## β-In0.5Ga1.5O3/β-AlIn0.5Ga0.5O3 heterostructure on β-Al0.25Ga1.75O3(001)
an ML model of a dielectric-dependent hybrid + spin-orbit coupling results
remark: this method failed a lab check
conduction band offset ΔE_c (positive if lower in β-In0.5Ga1.5O3): 0.46 eV

## BiGaO3/Ba0.5Sr0.5TiO3 heterostructure on Sr0.5Pb0.5Sn0.25Ti0.75O3(001)
an ML model of a dielectric-dependent hybrid + spin-orbit coupling results
remark: this method failed a lab check
conduction band offset ΔE_c (positive if lower in BiGaO3): -0.43 eV